Throughout this document, values are a machine-learned model's estimates of what the named functional would produce, not calculations or measurements. Some random noise has been added.

The trapping energy (energy released when the neutral cluster binds one more neutral interstitial) for interstitial C bound to a complex of one vacancy and two B on adjoining lattice sites in diamond cubic Si (Fd-3m), according to ML-HSE06, is 5.1 eV.
Modelling 1L-MoS<sub>2</sub> with Pt at a site normally held by Mo sitting right next to an extra B atom on the monolayer (remark: all defects neutral) with ML-HSE06, one finds that the binding energy is 3.9 eV.
The short answer is that the ML-r2SCAN+rVV10 relaxed separation work (lower of the values for leaving the impurity on the film or on the substrate) for an interface holding 4.0e14 atoms/cm² of Ti between Co(0001) and SrO-terminated SrTiO<sub>3</sub>(001) (remark: this method failed a lab check: a work of adhesion's change between two substrates) is 1.6 J m-2.
The ML-HSE06 value of the pair dissociation energy (energy needed to split the neutral pair into isolated neutral defects) for a pair of adjacent defects in 1L-MoSe<sub>2</sub> comprising the Si-on-Se substitution and an extra H atom on the monolayer is 2.5 eV.
Evaluating the segregation energy (minimum dopant energy over interface sites minus its energy within the semiconductor) for one Ni atom in an interstitial position at the interface between Li and Si(111) (remark: an idealized interface) with ML-r2SCAN gives -1.09 eV.
The ML-r2SCAN+rVV10 work of adhesion (energy per area to part the interface into relaxed surfaces, leaving the impurity where the energy is lower) for YOF(0001) coated with CuAu(101), with 0.56 ML of Mn at the boundary (remark: this method failed a lab check: a work of adhesion's change between two substrates) is 0.7 J m-2.
Modelling Sb on Ge's site next to interstitial Nb in zinc-blende SiGe (F-43m, an ordered alloy) with ML-HSE06, one finds that the binding energy for neutral defects (positive = bound) is about 0.1 eV.
Next is the S-Fe pair (S_O–Fe_i) in anatase TiO2 (I4_1/amd), where ML-HSE06 puts the association energy (neutral pair from neutral constituents, > 0 is attractive) at 0.5 eV.
ML-r2SCAN predicts the work of separation after relaxation for an interface holding 1/4 ML of F between TiAl(101) and TaN-terminated Ta<sub>2</sub>N(11-21) (remark: not checked against measurements) to be about 1.68 J m-2.
For a system consisting of interstitial Fe next to interstitial Li in diamond cubic Si (Fd-3m), the ML-HSE06 pairing energy for neutral pair from neutral constituents (positive = bound) is about 0.88 eV.
ML-HSE06 defect binding energy (pair and separate parts all uncharged, positive means bound) for B substituting for W paired with substitutional Cd on the W site at nearest-neighbour distance in 1L-WSe<sub>2</sub>: 1.7 eV.
